These calculated values have been blurred a little, so none is exact

Crystal & Symmetry & Case & Functional & Remark & Result \\
\hline
4H-SiC & P63mc & Al on Si's site next to interstitial C & approximate HSE06 hybrid DFT & - & pairing energy for Al_Si⁻¹ + C_i⁻¹ ⇌ (Al_Si–C_i)⁻² (positive means attraction) -0.19 eV \\
orthorhombic hafnium oxide & Pca21 & Sr replacing Hf next to F replacing O & approximate HSE06 hybrid DFT & the host may rearrange around F_O–Sr_Hf(+1) & pairing energy for F_O⁺¹ + Sr_Hf⁰ ⇌ (F_O–Sr_Hf)⁺¹ (positive means attraction) 0.34 eV \\